These notes report only estimates from a machine-learned model of what the named methods would give, not calculations or measurements. Some random noise has been added.

Based on ML-predicted r2SCAN, the segregation energy (minimum dopant energy over interface sites minus its energy within the semiconductor) for Zn on the Si sublattice at the Si(111) face beneath a layer of Cd (hcp) (remark: an idealized interface) is estimated at -1.16 eV.
The energy of segregation (dopant at the optimal interface site minus dopant in the semiconductor) obtained with ML-predicted r2SCAN for the Cl interstitial sitting between the NiSi2 (fluorite type) film and the Si(110) surface (remark: an idealized interface) is -2.23 eV.
With ML-predicted r2SCAN, the segregation energy (best interface site versus semiconductor bulk, negative values favour pile-up) for substitutional Zn at the interface that Ge(111) forms with Ru (remark: an idealized interface) is about -1.0 eV.
Within the ML-predicted r2SCAN approximation, the segregation energy per dopant atom for one C atom in an interstitial position located at the Si(111)/Zn boundary (remark: an idealized interface) takes the value about -1.2 eV.
As for a substitutional N atom at the plane of contact between ZrGe (FeB type) and Si(001) (remark: an idealized interface), the interfacial segregation energy with ML-predicted r2SCAN comes out at -3.14 eV.
For a system consisting of C substituting for Ge at the interface that Ge(001) forms with Bi (remark: an idealized interface), the ML-predicted r2SCAN segregation energy (energy change on moving the dopant from inside the semiconductor to its most stable interface site) is 0.28 eV.
Next is the Pd interstitial placed at the LaGe (relaxed from COD 7222537)-on-Si(110) interface (remark: an idealized interface), where ML-predicted r2SCAN puts the energy of segregation (dopant at the optimal interface site minus dopant in the semiconductor) at -1.8 eV.
For the bulk-to-interface transfer energy (dopant energy at the best interface site minus that in the semiconductor) for the Sn_Si substitutional defect at the amorphous Zr0.9Y0.1O1.95/Si(001) interface (remark: an idealized interface; a learned potential made the glass), the ML-predicted r2SCAN value is about 0.1 eV.
